AgMg(110) on a BaO-terminated cubic perovskite-type BaSnO3(001) substrate
functional: ML-r2SCAN+rVV10 with HSE06 band edges
ΦBn: -0.4 eV